amorphous (Si$_{0.8}$Te$_{0.2}$)O$_{2}$ by ML-r2SCAN+rVV10 (remark: a learned potential made the glass) → dens. 2.97 g/cc
amorphous Nb-Ba-O (cation ratio Nb:Ba = 68:32) by ML-r2SCAN+rVV10 (remark: a learned potential made the glass) → dens. 4.76 g/cc
amorphous Si-Mg-B-O (cation ratio Si:Mg:B = 49:29:22) by ML-r2SCAN+rVV10 (remark: a learned potential made the glass) → dens. 2.43 g/cc
amorphous La-Nb-Bi-Hf-O (cation ratio La:Nb:Bi:Hf = 55:19:13:13) by ML-r2SCAN+rVV10 (remark: a learned potential made the glass) → dens. 6.69 g/cc
amorphous nickel-germanium-selenium (62 at.% Ni, 6 at.% Ge and 32 at.% Se) by ML-r2SCAN+rVV10 (remark: a learned potential made the glass) → dens. 7.05 g/cc
amorphous Nb-doped Sc$_{2}$O$_{3}$ (11 cation % Nb) by ML-r2SCAN+rVV10 (remark: a learned potential made the glass) → dens. 4.03 g/cc
amorphous Ca-Si-O (cation ratio Ca:Si = 55:45) by ML-r2SCAN+rVV10 (remark: a learned potential made the glass) → dens. 2.85 g/cc
amorphous hafnium-silicon-tellurium-sulfur (47 at.% Hf, 22 at.% Si, 7 at.% Te and 24 at.% S) by ML-r2SCAN+rVV10 (remark: a learned potential made the glass) → dens. 9.45 g/cc